At the ML-r²SCAN+rVV10 level, Se₇₆S₂₄ glass (remark: a learned potential made the glass) shows an E_form of 0.10 eV per atom. According to ML-r²SCAN+rVV10, Sb₃Te₈₆Se₁₁ glass (remark: a learned potential made the glass) has an E_form of 0.11 eV per atom. According to ML-r²SCAN+rVV10, amorphous Bi51Zr30Te11Ta8 oxide (remark: a learned potential made the glass) has an E_form of -2.23 eV per atom. At the ML-r²SCAN+rVV10 level, 24.6Ga₂O₃·24.6In₂O₃·31.3ZnO·19.4SiO₂ glass (remark: a learned potential made the glass) shows an E_form of -2.00 eV per atom. At the ML-r²SCAN+rVV10 level, amorphous Al59K30Co11 oxide (remark: a learned potential made the glass) shows an E_form of -2.84 eV per atom. According to ML-r2SCAN meta-GGA, glassy Mo₅₂Ta₃₂Co₁₆ (remark: a learned potential made the glass) has an E_form of 0.21 eV per atom. According to ML-r²SCAN+rVV10, amorphous Si75Al11Ta9B5 oxynitride with 28% N (remark: a learned potential made the glass) has an E_form of -2.36 eV per atom. According to ML-r2SCAN meta-GGA, glassy Zr₅₁Cu₂₈Ni₂₁ (remark: a learned potential made the glass) has an E_form of -0.15 eV per atom. According to ML-r2SCAN meta-GGA, amorphous Ba36Cu25Ta15P24 (remark: a learned potential made the glass) has an E_form of -0.46 eV per atom. According to ML-r²SCAN+rVV10, 83SrO·6.4Al₂O₃·10.6TeO₂ glass (remark: a learned potential made the glass) has an E_form of -2.93 eV per atom. According to ML-r²SCAN+rVV10, Y₀.₄₆Hf₀.₄₄Si₀.₁O₁.₂₄₄N₀.₃₅₁ glass (remark: a learned potential made the glass) has an E_form of -3.25 eV per atom. According to ML-r²SCAN+rVV10, W₇Si₆₀As₂₇S₆ glass (remark: a learned potential made the glass) has an E_form of 0.06 eV per atom. At the ML-r²SCAN+rVV10 level, Al₀.₈₉Ba₀.₁₁O₁.₁₂₄N₀.₂₁₄ glass (remark: a learned potential made the glass) shows an E_form of -2.90 eV per atom. According to ML-r²SCAN+rVV10, Ta₀.₇₆Lu₀.₂₄O₁.₂₇₅N₀.₆₅₇ glass (remark: a learned potential made the glass) has an E_form of -2.57 eV per atom. According to ML-r²SCAN+rVV10, amorphous Zr52Al25Hf23 oxide (remark: a learned potential made the glass) has an E_form of -3.58 eV per atom. At the ML-r²SCAN+rVV10 level, Sb₅₇Te₁₇Se₂₆ glass (remark: a learned potential made the glass) shows an E_form of -0.03 eV per atom.